Estimates from a network trained on simulations for materials that may not exist.

In6S7(001)/ZrS(001) | ML-r2SCAN+rVV10 (remark: this method failed a lab check) | ideal work of separation (W_sep): 0.71 J/m^2
tricalcium tungstate (Ca3WO6) (#148) | ML-hybrid DFT (HSE06) | static ε_r: 13.5
(001)-oriented MoHgN2 surface (#51) | ML-r2SCAN+rVV10 | electron work function: 4.80 eV
Al4ScY3O12 (#62) | ML-DFT (r2SCAN) | high-frequency dielectric constant ε_∞ (r2SCAN): 3.86